Estimates for ideal, clean interfaces

ML-predicted r2SCAN+rVV10 gives P-6m2 TaN(10-11) on P-4m2 Ga2AsP(100) [zincblende (110)] (remark: this method failed a lab check: work of separation) a work of separation per unit area of 2.76 J/m2.